Surrogate-model predictions for real and hypothetical materials (not simulated directly):

ML-r2SCAN+rVV10 run on Fm-3m CaF2(110) on I41/amd GdVO4(110) finished: interface dipole Δ = -1.60 eV